a-La2O3-TiO2-SrO (molar ratio 55:32.6:12.4) | ML-DFT-r2SCAN (remark: a learned potential made the glass) | ε_s 24.0
a-Se58Te22As20 | ML-DFT-r2SCAN (remark: a learned potential made the glass) | ε_s 15.9
amorphous Al47Ge25Fe18Si10 oxide | ML-DFT-r2SCAN (remark: a learned potential made the glass) | ε_s 8.5
a-SiO2-B2O3-Y2O3 (molar ratio 72.6:19.1:8.3) | ML-DFT-r2SCAN (remark: a learned potential made the glass) | ε_s 5.22
amorphous Si63Ni37 oxide | ML-DFT-r2SCAN (remark: a learned potential made the glass) | ε_s 5.55
amorphous La oxynitride with 19% N | ML-DFT-r2SCAN (remark: a learned potential made the glass) | ε_s 27.3
a-W0.6Ga0.4O0.96N0.96 | ML-DFT-r2SCAN (remark: a learned potential made the glass) | ε_s 15.0
a-Al0.68B0.32O1.37N0.09 | ML-DFT-r2SCAN (remark: a learned potential made the glass) | ε_s 7.07
a-Si45Ag40Se15 | ML-DFT-r2SCAN (remark: a learned potential made the glass) | ε_s 18.9
a-Al0.96Hf0.04O1.12N0.26 | ML-DFT-r2SCAN (remark: a learned potential made the glass) | ε_s 9.4
a-Si0.92Sn0.08O1.08N0.61 | ML-DFT-r2SCAN (remark: a learned potential made the glass) | ε_s 6.27
a-S50Ge35In15 | ML-DFT-r2SCAN (remark: a learned potential made the glass) | ε_s 21.8
a-ZrO2-Sc2O3-SiO2-Y2O3 (molar ratio 50:21.2:21.8:7.1) | ML-DFT-r2SCAN (remark: a learned potential made the glass) | ε_s 18.0
amorphous La56Ti34Nb10 oxide | ML-DFT-r2SCAN (remark: a learned potential made the glass) | ε_s 24.2
a-B33Se31Te26Si10 | ML-DFT-r2SCAN (remark: a learned potential made the glass) | ε_s 9.5
a-As38Te30Se26Sn6 | ML-DFT-r2SCAN (remark: a learned potential made the glass) | ε_s 20.2
a-Hf0.64Al0.22Sc0.14O0.73N0.73 | ML-DFT-r2SCAN (remark: a learned potential made the glass) | ε_s 21.4
a-Y2O3-Nb2O5 (molar ratio 68:32) | ML-DFT-r2SCAN (remark: a learned potential made the glass) | ε_s 21.0
a-AlO0.54N0.64 | ML-DFT-r2SCAN (remark: a learned potential made the glass) | ε_s 9.5
amorphous In53Ge22Sn19W6 oxide | ML-DFT-r2SCAN (remark: a learned potential made the glass) | ε_s 14.2
a-TiO2-Al2O3 (molar ratio 74.2:25.8) | ML-DFT-r2SCAN (remark: a learned potential made the glass) | ε_s 19.6
a-SnO2-ZnO-Ga2O3 (molar ratio 78.3:15.9:5.8) | ML-DFT-r2SCAN (remark: a learned potential made the glass) | ε_s 14.4
amorphous Hf70Mg13W11Si6 oxynitride with 11% N | ML-DFT-r2SCAN (remark: a learned potential made the glass) | ε_s 17.5
a-Nb2O5-ZrO2-ZnO (molar ratio 32.5:47.7:19.9) | ML-DFT-r2SCAN (remark: a learned potential made the glass) | ε_s 22.8
a-GeO2-ZrO2-Ta2O5-TiO2 (molar ratio 66.3:17.4:8.7:7.6) | ML-DFT-r2SCAN (remark: a learned potential made the glass) | ε_s 10.0
amorphous Zn83In12Si5 oxide | ML-DFT-r2SCAN (remark: a learned potential made the glass) | ε_s 12.4
a-S48As29Ge23 | ML-DFT-r2SCAN (remark: a learned potential made the glass) | ε_s 9.5
a-In2O3-SnO2-HfO2-ZrO2 (molar ratio 25.8:45.3:21.4:7.5) | ML-DFT-r2SCAN (remark: a learned potential made the glass) | ε_s 16.5
a-Lu2O3-SnO2 (molar ratio 49.3:50.7) | ML-DFT-r2SCAN (remark: a learned potential made the glass) | ε_s 15.5
a-Al2O3-CaO-HfO2 (molar ratio 48.1:28.1:23.7) | ML-DFT-r2SCAN (remark: a learned potential made the glass) | ε_s 10.9
amorphous Ag54Ge25Nb21 oxide | ML-DFT-r2SCAN (remark: a learned potential made the glass) | ε_s 16.5
a-SiO2-CaO-La2O3 (molar ratio 78.7:14.9:6.4) | ML-DFT-r2SCAN (remark: a learned potential made the glass) | ε_s 7.14